## monoclinic Cs2Ba3Cu2Sb2S10 in C2/m, no. 12
ML-DFT-HSE06 results
birefringence δ: 0.248